Neural-network predictions (not simulated directly):

Formula; Symmetry; Case; Functional; Remark; Result
Pt(001) on top of anti-CdI2-type Nb2C(01−11); -; -; ML-r²SCAN+rVV10; this method failed a lab check; work of separation (WoS) 4.92 J/m^2
cubic BaAuGa; P2_13; -; ML-r²SCAN; -; incompressibility 50.7 GPa
P63/mmc Pr(0001) on Pm-3m BaZrO3(100); -; -; ML-r²SCAN+rVV10 with HSE06 band edges; "this method failed a lab check; 4f levels left out"; E_c − E_F at the interface 0.33 eV
tetragonal LaCu2O4; I4_1/a; neutral Cu-site vacancy, copper-rich environment; ML-r²SCAN; -; formation energy 3.14 eV
interface of KTa0.5Sb0.5O3 with SrZrO3 on Ba0.5Sr0.5HfO3(001); -; -; an ML model of a dielectric-dependent hybrid + spin-orbit coupling; this method failed a lab check; CBO (SrZrO3 relative to KTa0.5Sb0.5O3) 1.43 eV
Zn2BeTe2S; Cmc21; -; ML-r²SCAN+rVV10; -; modulus of elasticity in shear 33.6 GPa
trigonal Cr3P12Ru6RhAu2; P3m1; -; ML-r²SCAN; -; modulus of elasticity in shear 78 GPa
interface between AlBe and a-ZrO2; -; -; ML-r²SCAN; "a learned potential made the glass; this method failed a lab check"; WF_eff 3.66 eV
amorphous As17Sb14S69; -; -; ML-HSE06; a learned potential made the glass; predicted energy gap excluding band tails 2.32 eV
triclinic RuGe4P4; P1; -; ML-r²SCAN; -; predicted band gap E_g 1.28 eV
tetragonal Y8TiZn2In2Ag7; P4/nmm; -; ML-r²SCAN; -; plasma frequency 2.56 eV
monoclinic ZnAl2P2S; P2_1/c; -; ML-HSE06; -; predicted band gap E_g 2.65 eV
monoclinic Sc4AsSe3; Pm; (110) surface plane; ML-r²SCAN; -; surface formation energy 0.81 J/m^2
cubic Sc2SnSe4; Fd-3m; -; ML-HSE06; -; predicted band gap E_g 1.22 eV
interface between crystalline NbZr and a-Al2O3, with 2 interfacial O atoms per nm²; -; -; ML-r²SCAN; a learned potential made the glass; unrelaxed interfacial separation energy per unit area 3.08 J/m^2
rhombohedral CaBi2Te4; R-3m; -; ML-r²SCAN and r²SCAN+rVV10; -; low-frequency dielectric constant 35.7
hexagonal Li2Nb16In3Bi9B12; P6_3/mmc; (10-10) surface plane; an ML model of the study of adsorption in HSE06+D4 (starting from r²SCAN's structures); -; adsorption energy E_ads of CO calculated using HSE06 with the D4 dispersion correction -2.04 eV
Sr2ScAsO6; Fm-3m; -; ML-r²SCAN; -; electron band mass 0.66 m_e
a-Be0.6Ti0.4O2/Ge; -; -; ML-r²SCAN with hybrid band edges; "a learned potential made the glass; this method failed a lab check"; conduction band discontinuity (barrier for electrons) 1.61 eV
Pm-3m Ni3Ge(110) on Fdd2 Ag2O3(110); -; -; ML-r²SCAN+rVV10; this method failed a lab check; work of interfacial separation 5.36 J/m^2
CsSr2Br5; Immm; -; ML-r²SCAN+rVV10; -; hole effective mass m_h* 3.06 m_e
non-crystalline HfO2–ZrO2–SiO2 (66 mol% HfO2, 26 mol% ZrO2, 8 mol% SiO2); -; -; ML-r²SCAN with HSE06's shift; "a learned potential made the glass; this method failed a lab check"; predicted Tauc bandgap E_g 5.35 eV
β-In0.25Ga1.75O3/β-Al0.75In0.5Ga0.75O3 on β-Al0.25Ga1.75O3(001); -; -; an ML model of a dielectric-dependent hybrid + spin-orbit coupling; this method failed a lab check; CBO (β-Al0.75In0.5Ga0.75O3 relative to β-In0.25Ga1.75O3) 0.20 eV
cubic ScSb(100) on a tetragonal AlInAs2(100) [zincblende (110)] substrate; -; -; ML-r²SCAN+rVV10; this method failed a lab check; work of interfacial separation 0.69 J/m^2
Zr7B3; P21/m; -; ML-r²SCAN; -; plasma frequency 2.12 eV
Y2GeC2; Cmc21; -; ML-HSE06; -; predicted band gap E_g 0.00 eV
InSe monolayer/TiTe2 interface; -; -; ML-r²SCAN+rVV10 with HSE06 band edges; this method failed a lab check; E_c − E_F at the interface 0.92 eV
cubic Ag3PSe4; P-43n; diffusion of interstitial Ag, ion charge: 1, path: the easiest; ML-r²SCAN on a learned potential's paths; -; E_m 0.12 eV
ZnAl2SnP4; I-42m; (102) surface; ML-r²SCAN; -; ionization potential (IP) 5.64 eV
amorphous Nb52La48 oxide; -; -; ML-r²SCAN+rVV10; a learned potential made the glass; modulus of elasticity 76 GPa
Hf2WO4(PO4)2; Pbcn; interstitial O, in the growth that favours it most; ML-r²SCAN with HSE06 band edges; further charges may be stable; energy of defect formation with the Fermi level at the gap centre 2.67 eV
Cu2AuZn3; Immm; -; ML-r²SCAN; -; incompressibility 130 GPa